Estimated by a model fitted to DFT

Ba$_{3}$P$_{2}$O$_{8}$ (0001) on an AgCoO$_{2}$ (0001) substrate
functional: ML-r²SCAN+rVV10
work of separation (WoS): 1.1 J/m²

Ga$_{2}$AsP (100) [zincblende (110)] on a Ca$_{3}$SnO (110) substrate
functional: ML-r²SCAN+rVV10
work of separation (WoS): 1.3 J/m²

Pnma Pt2Ge3(100) on R-3m Bi2Se3(0001)
functional: ML-r²SCAN+rVV10
remark: this method failed a lab check: work of separation
work of separation (WoS): 0.8 J/m²

hexagonal ZnS (10$\bar{1}$0) on a RbF (100) substrate
functional: ML-r²SCAN+rVV10
work of separation (WoS): 0.5 J/m²

HgCdTe$_{2}$ (100) [zincblende (110)] on a hexagonal BN (0001) substrate
functional: ML-r²SCAN+rVV10
work of separation (WoS): 0.2 J/m²

Cmc21 Rb2Se3(010) on Pnma Sb2S3(101)
functional: ML-r²SCAN+rVV10
work of separation (WoS): 0.4 J/m²

LiTl (110) on a ZnGeAs$_{2}$ (110) substrate
functional: ML-r²SCAN+rVV10
remark: this method failed a lab check: work of separation
work of separation (WoS): 1 J/m²

K (110) on a V$_{6}$Si$_{5}$ (011) substrate
functional: ML-r²SCAN+rVV10
work of separation (WoS): 0.9 J/m²

Ca$_{4}$Bi$_{2}$O (001) on a K$_{2}$PdCl$_{4}$ (001) substrate
functional: ML-r²SCAN+rVV10
work of separation (WoS): 0.6 J/m²

Li (110) on a Ba$_{3}$MgNb$_{2}$O$_{9}$ (01$\bar{1}$1) substrate
functional: ML-r²SCAN+rVV10
remark: this method failed a lab check: work of separation
work of separation (WoS): 1.6 J/m²

P4mm PbTiO3(100) on P213 ZrOS(100)
functional: ML-r²SCAN+rVV10
work of separation (WoS): 2.3 J/m²

Ta$_{5}$B$_{6}$ (010) on a BaNbO$_{3}$ (100) substrate
functional: ML-r²SCAN+rVV10
work of separation (WoS): 2.5 J/m²

YbPd (111) on a hexagonal CdS (0001)A substrate
functional: ML-r²SCAN+rVV10
remark: this method failed a lab check: work of separation
work of separation (WoS): 1.8 J/m²

ScPd$_{3}$ (111) on a RhF$_{3}$ (0001) substrate
functional: ML-r²SCAN+rVV10
remark: this method failed a lab check: work of separation
work of separation (WoS): 3.2 J/m²

FeAs$_{2}$ (010) on a Ca$_{3}$V$_{2}$O$_{8}$ (11$\bar{2}$) substrate
functional: ML-r²SCAN+rVV10
work of separation (WoS): 0.5 J/m²

MoC (11$\bar{2}$0) on a Pt (100) substrate
functional: ML-r²SCAN+rVV10
work of separation (WoS): 5.3 J/m²

tetragonal BaTiO$_{3}$ (100) on a Li$_{3}$N (11$\bar{2}$0) substrate
functional: ML-r²SCAN+rVV10
work of separation (WoS): 2.9 J/m²

Pm-3m PrCd(110) on Pnma HfSi(110)
functional: ML-r²SCAN+rVV10
work of separation (WoS): 2.4 J/m²

Al(111) on Ca-ended CaZrO3(010) (orthorhombic perovskite structure)
functional: ML-r²SCAN+rVV10
remark: this method failed a lab check: a work of adhesion's change between two substrates
interfacial cleavage energy: 1.2 J/m²

Ti (10$\bar{1}$0) on a RbTbS$_{2}$ (10$\bar{1}$4) substrate
functional: ML-r²SCAN+rVV10
remark: this method failed a lab check: work of separation
work of separation (WoS): 1.8 J/m²

Ca (111) on top of diamond-type C (111)
functional: ML-r²SCAN+rVV10
remark: this method failed its lab check
interfacial cleavage energy: 1.6 J/m²

MgPd (111) on a TiRu (100) substrate
functional: ML-r²SCAN+rVV10
work of separation (WoS): 3.6 J/m²

Co$_{2}$MnSi (211) on an Al (100) substrate
functional: ML-r²SCAN+rVV10
work of separation (WoS): 3.5 J/m²

Ag (100) on a TbMg (100) substrate
functional: ML-r²SCAN+rVV10
work of separation (WoS): 2.3 J/m²

AuZn (100) on an AgGaSe$_{2}$ (101) substrate
functional: ML-r²SCAN+rVV10
remark: this method failed a lab check: work of separation
work of separation (WoS): 1.3 J/m²

Ni$_{3}$Sn$_{4}$ (100) on a Hf (0001) substrate
functional: ML-r²SCAN+rVV10
work of separation (WoS): 3.7 J/m²

Pm-3m LaMg(110) on Pm-3m SrTiO3(100)
functional: ML-r²SCAN+rVV10
remark: this method failed a lab check: work of separation
work of separation (WoS): 2.2 J/m²

Rh (111) on a V$_{3}$B$_{2}$ (110) substrate
functional: ML-r²SCAN+rVV10
work of separation (WoS): 6.1 J/m²

LiGa (100) on a Ho (0001) substrate
functional: ML-r²SCAN+rVV10
work of separation (WoS): 2.2 J/m²

ZrH$_{2}$ (101) on a trigonal SiO$_{2}$ (10$\bar{1}$0) substrate
functional: ML-r²SCAN+rVV10
remark: this method failed a lab check: work of separation
work of separation (WoS): 2.5 J/m²

Pm-3m PrHg(100) on P63/mmc Ru(10-10)
functional: ML-r²SCAN+rVV10
work of separation (WoS): 4 J/m²

Pm-3m CoAl(110) on P42/nmc ZrO2(001)
functional: ML-r²SCAN+rVV10
remark: this method failed a lab check: work of separation
work of separation (WoS): 1.3 J/m²